Properties predicted by machine learning for real and hypothetical materials

Formula & Theory & Remark & Work of separation [J/m²] \\
\hline
P6/mmm La10Si8O3(10-10)/R-3m Bi(01-12) interface & ML-r2SCAN+rVV10 & this method failed a lab check & 1.31 \\
Im-3m Ta(110)/I-42d MgGeAs2(001) interface & ML-r2SCAN+rVV10 & this method failed a lab check & 3.11 \\
P6_3mc ZnO(10-10)/Cmcm Ta3N5(001) interface & ML-r2SCAN+rVV10 & this method failed a lab check & 2.02 \\
P-4m2 Si3Ge(112) [diamond structure (110)]/Pnma SrCO3(001) interface & ML-r2SCAN+rVV10 & this method failed a lab check & 0.67 \\
P-6m2 TaN(10-10)/P2/c InTaO4(010) interface & ML-r2SCAN+rVV10 & this method failed a lab check & 1.21 \\
Cmc2_1 Cs2S3(010)/F-43m BP(110) interface & ML-r2SCAN+rVV10 & this method failed a lab check & 0.39 \\
P6_3/mmc Ta2GaC(0001)/I-42d CuGaTe2(110) interface & ML-r2SCAN+rVV10 & this method failed a lab check & 2.56 \\
P6_3/mmc Hf(0001)/Fm-3m RbI(100) interface & ML-r2SCAN+rVV10 & this method failed a lab check & 0.52 \\
Pmn2_1 Cu3PSe4(010)/P6_3mc GaN(0001)B interface, coincidence cell 4 & ML-r2SCAN+rVV10 & this method failed a lab check & 1.31 \\
Pnma YScO3(001)/I-42m V3S(110) interface & ML-r2SCAN+rVV10 & this method failed a lab check & 2.15 \\
P-62m Pd2Si(10-10)/P4/nmm AcOBr(001) interface & ML-r2SCAN+rVV10 & this method failed a lab check & 0.44 \\
P2_1/c Ca3WO6(10-1)/P6_3/mmc WS2(0001) interface & ML-r2SCAN+rVV10 & this method failed a lab check & 0.37 \\
Fm-3m LiF(100)/Pnma BaSi2O5(100) interface & ML-r2SCAN+rVV10 & this method failed a lab check & 0.40 \\
P6_3/mmc LiO(10-10)/P6_3/mmc YCuO2(11-20) interface & ML-r2SCAN+rVV10 & this method failed a lab check & 1.02 \\
I4/mcm CuAl2(110)/Fm-3m CaO(100) interface & ML-r2SCAN+rVV10 & this method failed a lab check & 1.08 \\
R-3m PdCoO2(0001)/Pm-3m Sc3InN(100) interface & ML-r2SCAN+rVV10 & this method failed a lab check & 5.28 \\